However they are worded, all statements below give machine-learned estimates of the named method's results, not calculations or measurements. Some random noise has been added.

Estimated HSE06 | the antimony-on-S substitution and the Sb_S substitutional defect on neighbouring sites in WS2 monolayer | neutral complex binding energy | 0.33 eV
System: a C-for-Ga substitution neighboring a Sc-for-In substitution in CuAu-I ordered In0.5Ga0.5As (No. 115, atomically ordered alloy); functional: estimated HSE06; E_bind (neutral defects, > 0 is attractive): 0.6 eV.
Next is a substitutional Ba atom paired with a substitutional Li atom (BaC–LiC) in diamond (C), where estimated HSE06 puts the binding energy (positive if bound) for neutral pair from neutral constituents at 7.7 eV.
As for the Co (0001)-on-pseudobrookite-structured Ta3N5 (011) interface carrying 1.4e15 atoms/cm² of boron (remark: this method failed its lab check), the work of separation (relaxed, with the impurity staying on whichever surface gives the lower energy) with estimated r2SCAN+rVV10 comes out at about 1.9 J/m².
As for substitutional boron located at the Si (110)/PtTe2 (relaxed from COD 1537197) boundary (remark: an idealized interface), the segregation energy (dopant energy at the best interface site minus that inside the semiconductor) with estimated r2SCAN comes out at 0.1 eV.
[estimated HSE06] The association energy (neutral defects, isolated defects minus complex) for platinum substituting for silicon next to carbon substituting for germanium (Pt_{Si}–C_{Ge}) in zinc-blende SiGe (ordered alloy structure) is 0.5 eV.
The estimated HSE06 data give the pair binding energy (isolated defects minus complex) for neutral defects for a defect pair of a Zr atom occupying a Ge lattice site and a vanadium interstitial defect in rutile germanium oxide as 0.4 eV.
Estimated HSE06 sequential binding energy (energy with which the preformed neutral cluster holds one further neutral interstitial) for the defect in α-germanium made by adding the nickel interstitial to a vacancy whose nearest neighbours include four Se: 1.4 eV.
For Al-terminated 211 MAX-structured Ti2AlC (0001) covered first with phosphorus at a coverage of 2/3 ML and then with Ag (001) (remark: not checked against measurements), estimated r2SCAN gives the relaxed separation energy per unit area as 1.00 J/m².
